Rough figures, taken from calculations and perturbed at random.

The association energy (isolated defects minus complex) for neutral pair from neutral constituents for a N substitutional on O paired with an Y substitutional on Zr in zircon-type O4SiZr, according to approximate HSE06, is about 1.72 eV.
When Si_{i} migration in HfO2 (Pca2_1, polar orthorhombic, q = +4) is treated with approximate r2SCAN, the E_m along [0 0 1] is 2.0 eV.
Approximate HSE06 | a C substitutional on O paired with a Fe substitutional on Ga in β-Ga2O3 | (0/+) donor level above the valence band | about 2.27 eV
The predicted E_v(bottom layer) - E_v(top layer) for the CaI2/SnSe2 vdW heterojunction (remark: this method failed a lab check: barrier for holes), using approximate r2SCAN+rVV10 with HSE06 band edges, is 0.73 eV.
Method: approximate HSE06; property: segregation energy E_seg from the In0.25Ga0.75As interior; structure: Ga- or In-site B at the In0.25Ga0.75As-on-GaAs(001) interface (1.56×10¹⁴ per cm²); value: about 0.05 eV.
Within approximate r2SCAN, the change in band lineup (In0.5Al0.5As minus In0.5Ga0.5As) for an interfacial Fe impurity occupying the Al, Ga or In site in the In0.5Al0.5As-on-In0.5Ga0.5As(001) heterostructure (1.44×10¹⁴ per cm²) comes to about -0.01 eV.
Method: approximate r2SCAN; property: lowest total energy found for defects 5.02 Å apart minus that of the nearest pair in the 0 charge state; structure: a F substitutional on O paired with a Ga substitutional on Zr in monoclinic O2Zr; value: about 0.52 eV.
Using approximate r2SCAN, we find that the dopant energy in bulk In0.25Ga0.75As relative to bulk GaAs for Ga- or In-site Sc at the In0.25Ga0.75As-on-GaAs(001) interface (1.56×10¹⁴ per cm²) is -0.20 eV.
In this work, the Schottky barrier Φ_p for 1L-GeS/AuIn2(111) (remark: this method failed a lab check: a barrier's change between two contacts, against spectra) at the approximate r2SCAN+rVV10 with HSE06 band edges level is about 1.80 eV.
Using approximate HSE06, we find that the association energy (isolated defects minus complex) for neutral pair from neutral constituents for a Ga substitutional on In paired with a N substitutional on O in bixbyite In2O3 (Ia-3) is about -0.03 eV.
For a W substitutional on Hf paired with the Zr vacancy in HfO4Zr (Pc, an ordered alloy) (remark: a level of W_Hf–v_Zr may be missing), approximate HSE06 gives the (4−/3−) transition level above the valence band as 4.52 eV.
Question: For a Mg substitutional on Si paired with a Zr substitutional on Si in quartz (O2Si) (P3_221) (remark: Mg_Si–Zr_Si(0) has rearranged away from the named sites; the host may rearrange around Mg_Si–Zr_Si(0)), what is the (2−/0) transition level above the valence band in approximate HSE06? Answer: 3.9 eV.
[approximate r2SCAN] The dopant energy in bulk AlAs relative to bulk GaAs for C in place of As at the interface of AlAs on GaAs(001) (1.56×10¹⁴ per cm²) is about -0.33 eV.
Approximate r2SCAN+rVV10 with HSE06 band edges predicts the E_c(film) - E_c(substrate) for SrF2(111) (Fm-3m)/HfO2(111) (Fm-3m) to be about 1.1 eV.
For an Al substitutional on Mg paired with a B substitutional on Mg in rock-salt MgO (remark: Al_Mg–B_Mg(-1) has rearranged away from the named sites; Al_Mg–B_Mg can rearrange into a lower defect), approximate r2SCAN gives the (−/+) transition level above the valence band as 5.0 eV.
The short answer is that the approximate r2SCAN (2−/−) double acceptor level above the valence band for a Hf substitutional on Ge paired with the Ge vacancy in quartz-type GeO2 (remark: Hf_Ge–v_Ge(-2) can rearrange into a lower defect) is 3.88 eV.
Density functional theory with approximate r2SCAN puts the substitutional impurity energy on the phosphorus site in the second atomic plane of In0.5Al0.5P, referenced to the principal interface site for arsenic substituted for phosphorus at the interface of In0.5Al0.5P grown on In0.5Ga0.5P(001) (1.55×10¹⁴ per cm²) at about 0.0 eV.
Based on approximate r2SCAN, the lowest total energy found for defects 4.54 Å apart minus that of the nearest pair in the -1 charge state for Y on Hf's site next to Zr on Hf's site in monoclinic HfO2 (P21/c) is estimated at about 0.05 eV.
